Surrogate-model predictions

| Formula | Theory | Remark | Work of separation [J/m²] |
|---|---|---|---|
| P63/mmc NiSb(0001) on R-3m GaGeTe(0001) | surrogate r2SCAN+rVV10 | this method failed a lab check: work of separation | 1.5 |
| C2/m Nb6C5(110) on R-3m Y2C(0001) | surrogate r2SCAN+rVV10 | - | 2.57 |
| I4/mcm W2B(211)/I4/mmm Y2BiO2(101) junction | surrogate r2SCAN+rVV10 | - | 1.88 |
| Fm-3m Cu(100) on Pm-3m YbHg(110) | surrogate r2SCAN+rVV10 | - | 2.58 |